Estimates for ideal, clean interfaces

| compound | method | remark | W_sep [J m-2] |
|---|---|---|---|
| I4/mmm NbGa3(101) on P-3m1 Ta2C(10-10) | ML-estimated r2SCAN+rVV10 | - | 4.68 |
| Bi₄Se₃(0001) [R3̄m]/Al(110) [Fm3̄m] stack | ML-estimated r2SCAN+rVV10 | - | 0.63 |
| P-3m1 ZrSe2(0001) on P63/m Si3N4(0001) | ML-estimated r2SCAN+rVV10 | - | 0.49 |
| Y₂BiO₂(001) [I4/mmm]/VIr₃(110) [Pm3̄m] stack | ML-estimated r2SCAN+rVV10 | - | 3.2 |
| Ni₂B(211) [I4/mcm]/NdZn(100) [Pm3̄m] stack | ML-estimated r2SCAN+rVV10 | - | 3.47 |
| TaRu(101) [P4/mmm]/ScBO₃(101̄4) [R3̄c] stack | ML-estimated r2SCAN+rVV10 | this method failed a lab check: work of separation | 1.49 |
| Hf₅Si₃(0001) [P6₃/mcm]/V₂AlC(0001) [P6₃/mmc] stack | ML-estimated r2SCAN+rVV10 | - | 4.77 |
| Ca(001) deposited on MoN(101̄0) | ML-estimated r2SCAN+rVV10 | this method has passed no lab check, and failed one on pairs that react | 2.24 |